Compound; Symmetry; Case; Method; Ionization potential [eV]
monoclinic Bi1 Mn1 O5 P1(1 0 2̄) surface; P2₁/c; from the bulk band edges; ML-r2SCAN+U; 5.76